Output of a DFT surrogate (not calculations)

## melt-quenched amorphous SiO₂–La₂O₃–Y₂O₃ (82.4 mol% SiO₂, 11.8 mol% La₂O₃, 5.9 mol% Y₂O₃)
an ML model of a learned potential results
mass density (ρ): 3.38 g/cm3

## barium fluoride BaF₂ in Pnma, orthorhombic, Y at the Ba position, defect formation energy minimized over growth conditions
ML-r2SCAN with HSE06 band edges results
remark: further charges may be stable
energy of defect formation with the Fermi level at the gap centre: -2.13 eV

## Ni8GaAs2 in Immm
ML-r2SCAN+rVV10 results
ωp: 3.49 eV

## Ge₄O₃S in R3m, rhombohedral
ML-r2SCAN results
bulk modulus B0: 23.0 GPa

## BaTiO3/LaScO3 on SrTiO3(001)
an ML model of a dielectric-dependent hybrid + SOC results
remark: this method failed a lab check
ΔEv (BaTiO₃ relative to LaScO₃): 0.22 eV

## interface of Y₀.₅La₀.₅InO₃ with LaScO₃, pseudomorphic on PbHf₀.₅Ge₀.₅O₃(001)
an ML model of a dielectric-dependent hybrid + SOC results
remark: this method failed a lab check
ΔEv (La₀.₅Y₀.₅InO₃ relative to LaScO₃): 0.15 eV

## amorphous Ge31Sb27Ga25Te17
ML-r2SCAN with HSE06's shift results
remark: a learned potential made the glass; this method failed a lab check
predicted Tauc-plot optical bandgap: 0.39 eV

## melt-quenched amorphous Ge₅As₃₀Te₆₅ (at.%)
an ML model of a learned potential results
mass density (ρ): 5.43 g/cm3

## CoCu₆O₈Cl in Fm-3m, cubic
ML-r2SCAN+U results
predicted energy gap: 0.00 eV

## ML PtTe₂/ZrSiTe
ML-r2SCAN+rVV10 results
unrelaxed work of adhesion: 0.29 J/m2

## Na5AlSe4 in Pbca, (111) surface
ML-r2SCAN+rVV10 results
ionisation energy: 3.95 eV

## Bi in Cu at 900 K
ML-r2SCAN results
grain boundary segregation free energy: -1.00 eV

## CoAl(110) on BaSO4(001) (baryte structure)
ML-r2SCAN+rVV10 with HSE06 band edges results
Schottky barrier Φn: 3.95 eV

## barium zirconium oxide Ba₄ZrO₆ in R-3c, rhombohedral, (02-21) surface
ML-r2SCAN results
surface energy σ: 0.78 J/m2

## (011)-oriented C₁₂H₁₂ZnI₂N₆ surface in P-1, triclinic, from the bulk band edges
ML-HSE06 results
ionisation energy: 6.09 eV

## magnesium titanium oxide MgTiO₃ in R-3, rhombohedral, N at the O position
ML-HSE06 results
remark: further charges may be stable
(0/-) CTL above the VBM: 2.23 eV